Machine-learning estimates, not calculations

## bixbyite In2O3, Al at an In site paired with a Cu interstitial
surrogate HSE06 results
neutral-state association energy: 0.42 eV